ML estimates for real and hypothetical materials (not calculations).

Calculations on AlCaNO in #29 with ML-DFT-r2SCAN (remark: without LO-TO splitting) yield a highest optical phonon frequency at Γ of 814 1/cm. With ML-DFT-r2SCAN, we obtain for the (103) surface of Hf2Mg2ScNi3Pt16 in I4/mmm a work function Φ of 4.60 eV. With ML-r²SCAN+rVV10 with HSE06 band edges, we obtain for Os(0001)/LiCl(001) (rock salt type) an n-type SBH of 4.29 eV. With ML-HSE06 with spin–orbit coupling, we obtain for Ge/InAs0.6875P0.3125 on InP(110) (remark: this method failed a lab check) a valence band lineup (first layer measured from the second layer) of 0.60 eV. Calculations on C₉H₁₂Cl₂NO₄P in #2 with ML-DFT-HSE06 yield an estimated band gap of 4.42 eV. With ML-HSE06 with spin–orbit coupling, we obtain for the interface of ZnCdSe (Zn fraction 0.3125) with GaSb on GaSb(110) (remark: this method failed a lab check) a conduction band lineup (second layer measured from the first layer) of 0.65 eV. With an ML model of a dielectric-dependent hybrid with spin–orbit coupling, we obtain for the interface of β-Ga₂O₃ with β-Al₀.₇₅In₀.₅Ga₀.₇₅O₃ on β-AlIn₀.₅Ga₀.₅O₃(010) (remark: this method failed a lab check) a valence band lineup (first layer measured from the second layer) of 0.00 eV. With ML-r²SCANh, we obtain for Ca2HfGa2As2O12 in P212121 an εs of 13.5. With ML-r²SCAN+rVV10, we obtain for MgAs₄(101) [P4₁2₁2] deposited on LaAlO₃(110) [Pm3̄m], coincidence cell 2 (remark: this method failed a lab check) an ideal work of separation (W_sep) of 0.89 J m-2. With ML-r²SCAN+rVV10, we obtain for CrO₇Ti₂ in #147 an effective mass of a hole (m*h) of 3.8 m_0. With ML-r²SCAN+rVV10, averaged at 300 K, we obtain for Br₄ORbU in #12 an avg. mh* of 19.2 m_0. Calculations on amorphous SiO2/HfO2 with an oxide layer of 50% Ba and 50% W with ML-DFT-r2SCAN (remark: a learned potential made the glass; this method failed a lab check; the HfO2 is largely crystalline) yield a gate threshold voltage shift of -0.815 V. With ML-r²SCAN+rVV10, we obtain for 2L-TaRhTi₄ (remark: this method failed a lab check) a work of adhesion (Wad) of 0.399 J m-2. Calculations on sulfur-site chlorine (Cl_{S}) in CsLi₂S₄V in #40 with ML-r²SCAN with HSE06 band edges (remark: further charges may be stable) yield a (0/-1) CTL above the VBM of 2.90 eV. Calculations on YPu3N4 in P63/mmc with ML-r²SCAN, quasi-harmonic to first order yield a r²SCAN orientation-averaged coefficient of linear thermal expansion at 300 K of 8.8 ppm/°C. With ML-DFT-r2SCAN, we obtain for GaInIrLa₆Rh₂ in #63 a bulk modulus B0 of 57 GPa. Calculations on Cr₂O₁₂S₃SeZn in #58 with ML-r²SCAN+U (remark: without LO-TO splitting) yield a highest optical phonon frequency at Γ of 1214 1/cm. With ML-DFT-r2SCAN, we obtain for BaAsO3 in P1 an effective mass of a hole (m*h) of 3.8 m_0. Calculations on Mo(110)/CeO₂(110) (fluorite type) with ML-r²SCAN+rVV10 (remark: this method failed a lab check) yield a separation work of 2.38 J m-2. Calculations on Na/V site exchange in Na₃VS₄ (sodium tetrathiovanadate) in #215 (charge: 0) with ML-DFT-r2SCAN yield an antisite pair formation energy (nearby sites) of 3.18 eV. With an ML model of a dielectric-dependent hybrid with spin–orbit coupling, we obtain for the interface of BiScO₃ with NaNbO₃ on SrTiO₃(001) (remark: this method failed a lab check) a conduction band lineup (second layer measured from the first layer) of -1.02 eV. Calculations on Cr₃Li₅ in #65 with ML-r²SCAN+rVV10 yield a bulk modulus B0 of 33.1 GPa. With ML-r²SCAN+D3, we obtain for glassy Ge₉Sb₇Te₆₇S₁₇ (remark: a learned potential made the glass) an estimated gap without tail states of 1.02 eV. With ML-DFT-r2SCAN, we obtain for CrZn₆ in #12 a shear modulus of 37.2 GPa.